Learned estimates of DFT results for materials that may not exist.

[ML-HSE] Y3BSb4S4O8(10-1) surface (space group #11), from the bulk band edges: E_vac − E_VBM = 5.44 eV